# Learned estimates of DFT results for real and hypothetical materials

[ML-HSE06 + SOC] SiGe (Ge fraction 0.96875)–AlGaAs (Al fraction 0.875) heterointerface (substrate: Ge(110)) (remark: this method failed a lab check): band offset VBM(Si₀.₀₃₁₂₅Ge₀.₉₆₈₇₅) − VBM(Al₀.₈₇₅Ga₀.₁₂₅As) = 1.17 eV
[ML-DFT-r2SCAN] Li2AgSb in F-43m (remark: without LO-TO splitting): ω_max(Γ) = 302 1/cm
[ML-r²SCAN with HSE06's shift] Ge₃₁Se₄₂S₂₇ glass (remark: a learned potential made the glass; this method failed a lab check): predicted E_g (Tauc) = 1.81 eV
[ML-DFT-r2SCAN] Ge₄₄As₂₈Se₂₈ glass (remark: a learned potential made the glass): low-frequency dielectric constant = 20.0
[ML-r²SCAN+rVV10] rhombohedral Ca₆Ge₃As₄P₂(10-17) in R3, from the bulk band edges: ionization potential = 4.07 eV
[ML-r²SCAN+rVV10 with HSE06 band edges] orthorhombic Ba₂BiInS₅ in Cmc2₁, point defect La_Bi, in the growth that favours it most (remark: further charges may be stable): energy of defect formation with the Fermi level at the gap centre = 0.08 eV
[ML-DFT-PBEsol] tetragonal Hf₃Ir₂Zn(1 0 3) in P4/mmm: surface energy γ = 1.80 J m-2
[ML-r²SCAN+rVV10] Zn5InSb2As3 in Cc, (010) surface: ionization potential = 4.78 eV
[ML-DFT-r2SCAN] monoclinic lanthanum yttriate in C2/m: effective mass (holes) = 3.3 m0
[ML-r²SCAN with HSE06 band edges] Be2C in Fm-3m, Al on C's site (remark: further charges may be stable): (0/−) defect level above the top of the valence band = 1.38 eV
[ML-DFT-r2SCAN] CoIr/a-HfO₂, with 4.5 O/nm² at the interface (remark: a learned potential made the glass; this method failed a lab check): gate electrode EWF = 5.26 eV
[ML-r²SCAN with HSE06 band edges] monoclinic Ba₂MgGa₂P₄ in C2/m, point defect La_Ba, in the growth that favours it most (remark: further charges may be stable): energy of defect formation with the Fermi level at the gap centre = 0.65 eV
[ML-r²SCAN+rVV10] amorphous Nb60Ti25Hf15 oxide (remark: a learned potential made the glass): energy of formation from the elements = -3.08 eV per atom
[ML-HSE06 + SOC] Si0.03125Ge0.96875/In0.125Ga0.875As on Ge(001) (remark: this method failed a lab check): band offset CBM(In₀.₁₂₅Ga₀.₈₇₅As) − CBM(Si₀.₀₃₁₂₅Ge₀.₉₆₈₇₅) = -0.15 eV
[ML-r²SCAN+rVV10] YSi (111) on a Bi₂Se₃O₁₀ (110) substrate (remark: this method failed a lab check): interfacial work of separation = 1.76 J m-2
[ML-DFT-r2SCAN] tetragonal Zn₈Bi in I4/mmm: plasma frequency = 8.19 eV